# Learned estimates of DFT results for real and hypothetical materials (not first-principles results)

When Ga vacancy in Be3Ga3SbSi2O14 (space group P321) (in the growth that favours it most) is calculated with ML-r²SCAN with HSE06 band edges (remark: further charges may be stable), the formation energy with Fermi level in mid gap is 5.0 eV. We ran an ML model of the study of a defect (r²SCAN+rVV10, against HSE06's band edges) on the H(i) defect in HgIn4Sb4Se (space group R3m) (remark: further charges may be stable) and found that its defect's formation energy in mid-gap, under the growth that favours it is 1.3 eV. We ran ML-r²SCAN+rVV10 with HSE06 band edges on the Vac(Se) defect in BaSiSeS2 (space group Pnma) (under the most favorable growth conditions for the defect) (remark: further charges may be stable) and found that its formation energy with Fermi level in mid gap is 1.4 eV. We ran ML-r²SCAN with HSE06 band edges on the H(i) defect in Ag2ZnSiS4 (space group I-4) (under the most favorable growth conditions for the defect) (remark: further charges may be stable) and found that its formation energy with Fermi level in mid gap is 1.7 eV. We ran an ML model of the study of a defect (r²SCAN+rVV10, against HSE06's band edges) on the Ba(Rb) defect in Rb2SiAs2 (space group Ibam) (remark: further charges may be stable) and found that its defect's formation energy in mid-gap, under the growth that favours it is 0.6 eV. When the Se(P) defect in zinc diphosphide (ZnP2) (space group P2_1/c) is calculated with an ML model of the study of a defect (r²SCAN, against HSE06's band edges) (remark: further charges may be stable), the defect's formation energy in mid-gap, under the growth that favours it is 1.6 eV. We ran ML-r²SCAN with HSE06 band edges on the Nb(Th) defect in Rb4ThMo4O16 (space group C2/c) (under the most favorable growth conditions for the defect) (remark: further charges may be stable) and found that its formation energy with Fermi level in mid gap is 1.1 eV. When the P(S) defect in LaAs3S9 (space group Cmcm) (under the most favorable growth conditions for the defect) is calculated with ML-r²SCAN with HSE06 band edges (remark: further charges may be stable), the formation energy with Fermi level in mid gap is 2.4 eV.